According to an ML model of a dielectric-dependent hybrid+SOC, the La0.5Bi0.5Al0.25Sc0.75O3/Y0.5Bi0.5ScO3 interface, pseudomorphic on LaScO3(001) (remark: this method failed a lab check) has a conduction band offset (Y0.5Bi0.5ScO3 relative to La0.5Bi0.5Al0.25Sc0.75O3) of 0.5 eV.
At the ML-r2SCAN level, Nb12Ga5Cu2Ni6Ru3 (P3m1) shows an incompressibility of 196 GPa.
At the ML-r2SCAN level, a Si5MoAl4(111) slab (P4/mmm) shows a workfunction of 4.3 eV.
According to ML-r2SCAN, Si(111) covered by CrSi, with segregated Se has a γ_int of 1.2 J/m2.
At the ML-r2SCAN level, amorphous Fe61Sr23P16 (remark: a learned potential made the glass; the modulus is about 15% above a fully relaxed glass's) shows a Young's modulus of 60 GPa.
According to ML-r2SCAN+rVV10, an AuCuAs(0001) slab (P63/mmc) has a workfunction of 4.9 eV.
According to ML-r2SCAN+rVV10 with HSE06 band edges, the Y(10-10)/1L-HfS2 junction (remark: this method failed a lab check) has an electron barrier height of 0.4 eV.
According to ML-r2SCAN with HSE06 band edges, a F_{Te} center in BeTe (P63mc) (defect formation energy minimized over growth conditions) (remark: further charges may be stable) has a defect formation energy E^f for a mid-gap Fermi level of 3.0 eV.